Values estimated by a neural network for known or invented materials (not simulated directly).

With ML-HSE06 + SOC, we obtain for the InGaN (18.75% In)–AlN heterointerface on a (0001) AlN substrate (remark: this method failed a lab check) an electron barrier from the first layer into the second of 1.72 eV.
With ML-DFT-r2SCAN, we obtain for Fr4AcTc3F28 [P4/mmm] an electronic permittivity by r2SCAN of 2.55.
With ML-DFT-r2SCAN, we obtain for the Si–Cu antisite pair in Sr2CuSiB4O11 [R3m, #160] (charge: 0) an energy to exchange two nearby atoms of 3.09 eV.
With ML-r2SCAN+rVV10, we obtain for Im-3m Cr(100) on P63mc InN(11-20) (remark: this method failed a lab check) a work of separation of 2.78 J/m².
With ML-DFT-r2SCAN, we obtain for largely disordered Zr3Ir on an a-ZrO2 substrate (remark: a learned potential made the glass) a unrelaxed work of separation of 4.37 J/m².
With ML-DFT-r2SCAN, we obtain for LaZn on Ge(110) an interface energy of -1.49 J/m².
Calculations on YBO3 [Pnma, #62] with ML-DFT-HSE06 (remark: without LO-TO splitting) yield a top optical phonon of 1386 cm⁻¹.
Calculations on the (10-10) face of Ac3WO6(BO3) [P63, #173] (from the bulk band edges) with ML-DFT-HSE06 yield an ionization potential of 7.17 eV.
Calculations on amorphous Ta58In42 oxide with ML-r2SCAN+rVV10 (remark: a learned potential made the glass) yield a density of 7.58 g/cm³.
With ML-DFT-r2SCAN, we obtain for melt-quenched amorphous Si0.44Ti0.34Sc0.22O1.42N0.31 (remark: a learned potential made the glass) an estimated gap with tail states of 2.40 eV.
Calculations on LiHg2AlTe4 [Pmn21, #31] with ML-r2SCAN+rVV10 yield a mean electron mass of 0.131 electron masses.
With ML-DFT-r2SCAN, we obtain for the (100) face of V6FeIr [Pm-3, #200] a work function of 4.22 eV.